Approximate values from a learned model for real and hypothetical materials (not calculations).

Calculations on cubic ZnSe(110) covered by tetragonal NbP(103) with ML-r2SCAN+rVV10 (remark: this method failed a lab check) yield a work of separation of 0.6 J/m².

With ML-r2SCAN+rVV10, we obtain for amorphous SiSbPSe (atomic ratio Si:Sb:P:Se = 22:4:24:50) (remark: a learned potential made the glass) a formation energy of -0.2 eV/atom.

With ML-r2SCAN+rVV10 with HSE06 band edges, we obtain for the tetragonal Nd2O2Te(103)/orthorhombic Sr2In2O5(100) heterojunction (remark: 4f levels left out) a valence offset (film less substrate) of 0.8 eV.

With ML-r²SCAN, we obtain for Hf4Zn2C (Amm2) a formation energy of -0.5 eV per atom.

Calculations on the (20-21) surface of SrNbB4 (P6/mmm) with ML-PBEsol yield a work function of 2.9 eV.

With ML-HSE06 + SOC, we obtain for InAs0.875Sb0.125/InAs0.75P0.25 on GaSb(001) (remark: this method failed a lab check) an electron barrier from the first layer into the second of 0.1 eV.

Calculations on KHg (P-1) with ML-HSE06 yield an estimated band gap of 0.0 eV.

Calculations on Nd2Ti2O5Se2 (I4/mmm) with ML-HSE06 yield an electronic permittivity of 6.1.